amorphous La51Zr32Hf17 oxide; ML-r2SCAN+rVV10 (remark: a learned potential made the glass); material density 6.51 g cm⁻³
VCo₅ (Cmmm); ML-HSE06; estimated VBM–CBM gap 0.00 eV
CaPbTi₂O₆ (Amm2); ML-r2SCAN+U (remark: without LO-TO splitting); highest-frequency Γ mode without LO–TO splitting 806 cm-1
Cr(110) contact to monolayer PdSe₂; ML-r2SCAN+rVV10; unrelaxed separation energy per unit area 4.90 J/m2
Pb₃Mo gate electrode on amorphous ZrO₂; ML-r2SCAN (remark: a learned potential made the glass); unrelaxed interfacial separation energy per unit area 0.33 J/m2
P4/nmm Ta2Se(001) on Pm-3m KTaO3(100); ML-r2SCAN+rVV10 with HSE06 band edges (remark: this method failed a lab check); n-SBH 0.83 eV
Fr2NaHoMg2F10 (P-1), neutral F vacancy, F-rich; ML-r2SCAN; formation energy 6.60 eV
DyPdBi (F-43m), S on Bi's site; ML-r2SCAN with HSE06 band edges (remark: further charges may be stable; 4f levels left out); (0/+) thermodynamic transition level above the valence band edge 0.20 eV
Ba8Zr3TiV4S24 (P21/c), temperature: 300; ML-r2SCAN+rVV10; mean κ_lat at 300 K with no phonon–isotope scattering (r2SCAN phonon BTE) 0.81 W/mK
La31Y (Pm-3m); ML-r2SCAN; rigidity modulus 14.5 GPa
Al₀.₇₅Ga₀.₂₅As₀.₄₃₇₅P₀.₅₆₂₅–Al₀.₃₇₅Ga₀.₆₂₅As₀.₇₅P₀.₂₅ heterointerface, strained to GaAs (110); ML-HSE06+SOC (remark: this method failed a lab check); valence band offset (Al₀.₇₅Ga₀.₂₅As₀.₄₃₇₅P₀.₅₆₂₅ relative to Al₀.₃₇₅Ga₀.₆₂₅As₀.₇₅P₀.₂₅) -0.32 eV
Al0.625Ga0.375N/In0.1875Al0.0625Ga0.75N on In0.25Ga0.75N(10−10); ML-HSE06+SOC (remark: this method failed a lab check); valence band offset (Al₀.₆₂₅Ga₀.₃₇₅N relative to In₀.₁₈₇₅Al₀.₀₆₂₅Ga₀.₇₅N) -0.27 eV